Machine-learning estimates, not calculations

- alpha-SnO, pair made of oxygen-site sulfur and oxygen-site nitrogen: ML-DFT-HSE06 binding energy of the complex (neutral defects, positive = bound) 0.27 eV
- o-HfO2 [Pca21], pair made of hafnium-site zirconium and hafnium-site calcium: ML-DFT-HSE06 binding energy of the complex ((Ca_Hf–Zr_Hf)′′ formed from Ca_Hf′′ + Zr_Hf^×, positive = bound) 0.04 eV
- Si, pair made of a nickel interstitial and a manganese interstitial: estimated DFT-HSE06 binding energy of the complex ((Mn_i–Ni_i)^× formed from Mn_i^× + Ni_i^×, positive = bound) 0.34 eV
- theta-Al2O3, pair made of an aluminum vacancy defect and aluminum-site scandium: ML-predicted DFT-HSE06 binding energy of the complex ((Sc_Al–Vac_Al)^× formed from Sc_Al^× + Vac_Al^×, positive = bound) 0.08 eV
- C [Fd-3m], Li on C's site next to interstitial Cu: ML-estimated DFT-HSE06 binding energy of the complex ((Li_C–Cu_i)^• formed from Li_C^× + Cu_i^•, positive = bound) 3 eV
- wurtzite GaN [P63mc], O on N's site next to interstitial Li: ML-DFT-HSE06 binding energy of the complex (neutral defects, positive = bound) -0.33 eV
- diamond-cubic Ge [Fd-3m], Al on Ge's site next to Zn on Ge's site: estimated DFT-HSE06 binding energy of the complex (neutral defects, positive = bound) -0.13 eV
- α-quartz SiO2 [P3221], interstitial F next to interstitial N: estimated DFT-HSE06 binding energy of the complex (Fermi level at the valence band maximum, positive = bound) 0.92 eV
- cubic In2O3, pair made of a copper interstitial and oxygen-site sulfur: surrogate DFT-HSE06 binding energy of the complex (Fermi level in the middle of the gap, positive = bound) -0.12 eV
- GaP, pair made of gallium-site scandium and phosphorus-site oxygen: ML-DFT-HSE06 binding energy of the complex (Fermi level at the valence band maximum, positive = bound) 0.74 eV
- AlN, pair made of nitrogen-site phosphorus and aluminum-site hafnium: surrogate DFT-HSE06 binding energy of the complex ((Hf_Al–P_N)^•••• formed from Hf_Al^• + P_N^•••, positive = bound) -0.94 eV
- sinoite (Si2N2O), pair made of a silicon-on-oxygen antisite and oxygen-site chlorine: surrogate DFT-HSE06 binding energy of the complex (Fermi level at the conduction band minimum, positive = bound) -0.25 eV
- rutile SnO2 [P42/mnm], pair made of oxygen-site sulfur and tin-site magnesium: ML-predicted DFT-HSE06 binding energy of the complex ((Mg_Sn–S_O)^× formed from Mg_Sn′′ + S_O^••, positive = bound) 2.48 eV
- monoclinic InGaZnO4 [P2/m], pair made of gallium-site titanium and zinc-site calcium, ordered alloy: ML-predicted DFT-HSE06 binding energy of the complex ((Ca_Zn–Ti_Ga)^• formed from Ca_Zn^× + Ti_Ga^•, positive = bound) 0.1 eV
- 4H-SiC, pair made of a carbon interstitial and silicon-site indium: ML-DFT-HSE06 binding energy of the complex ((In_Si–C_i)^× formed from In_Si′ + C_i^•, positive = bound) 0.82 eV
- 2H-WS2, pair made of a cobalt interstitial and a tungsten vacancy defect: ML-DFT-HSE06 binding energy of the complex ((Vac_W–Co_i)^× formed from Vac_W′ + Co_i^•, positive = bound) 1.26 eV
- zinc blende ZnS [F-43m], pair made of an oxygen interstitial and a nitrogen interstitial: ML-predicted DFT-HSE06 binding energy of the complex ((N_i–O_i)′′′ formed from N_i′ + O_i′′, positive = bound) -0.59 eV
- cubic Y2O3 [Ia-3], pair made of a nitrogen interstitial and yttrium-site zinc: surrogate DFT-HSE06 binding energy of the complex ((Zn_Y–N_i)^••• formed from Zn_Y^• + N_i^••, positive = bound) 1.47 eV
- β-Ga2O3 [C2/m], vacancy of O next to interstitial Li: ML-estimated DFT-HSE06 binding energy of the complex (Fermi level in the middle of the gap, positive = bound) -0.56 eV
- cuprite Cu2O, pair made of copper-site tungsten and oxygen-site nitrogen: surrogate DFT-HSE06 binding energy of the complex (neutral defects, positive = bound) 1.99 eV
- zinc blende Si0.5Ge0.5, pair made of a silicon vacancy defect and silicon-site bromine, ordered alloy: surrogate DFT-HSE06 binding energy of the complex (neutral defects, positive = bound) 1.92 eV
- CdTe, pair made of cadmium-site manganese and cadmium-site gallium: ML-DFT-HSE06 binding energy of the complex (neutral defects, positive = bound) 0.6 eV
- 2H-MoS2 [P63/mmc], pair made of molybdenum-site lanthanum and sulfur-site carbon: surrogate DFT-HSE06 binding energy of the complex (neutral defects, positive = bound) 1.09 eV
- hexagonal La2O3, pair made of lanthanum-site magnesium and lanthanum-site barium: ML-predicted DFT-HSE06 binding energy of the complex ((Ba_La–Mg_La)′′ formed from Ba_La′ + Mg_La′, positive = bound) 0.13 eV